| formula | space group | case | functional | remark | charge-state transition level (+1/0) referenced to the VBM [eV] |
|---|---|---|---|---|---|
| ordered Hf<sub>0.5</sub>Ti<sub>0.5</sub>O<sub>2</sub> | I4/mmm | native O interstitial | ML-r2SCAN with HSE06 band edges | further charges may be stable | 1.05 |
| ordered In<sub>0.75</sub>Al<sub>0.25</sub>N | Cm | Y incorporated on the In sublattice | ML-DD-RSH-CAM | further charges may be stable | 0.01 |